Surrogate-model predictions

We ran ML-predicted HSE06 on the N$_\text{i}$–Mg$_\text{Si}$ pair in 4H-silicon carbide [#186] and found that its binding energy (positive if they attract) (Mg_Si(-1) + N_i(0) → Mg_Si–N_i(-1)) is 1.82 eV.